Estimates for ideal, clean interfaces

surrogate r²SCAN+rVV10 gives I4/mmm Pa(101) on P-3m1 ZrTe2(0001) a work of separation per unit area of 1.61 J/m².
surrogate r²SCAN+rVV10 gives a film of orthorhombic RuB2(001) on hexagonal Ti(10-11) a work of separation per unit area of 5.61 J/m².